Surrogate-model predictions

surrogate HSE06 gives P on O's site next to a vacancy of O in θ-Al2O3 [C2/m] an E_b (energy cost of separating the pair) for neutral pair from neutral constituents of 1.12 eV.
ML-estimated HSE06 predicts that the Te-Ru pair (Te_C–Ru_C) in 4H-SiC [P63mc] (remark: shallow levels aren't counted) has a (+5/+4) defect level above the top of the valence band of 0.25 eV.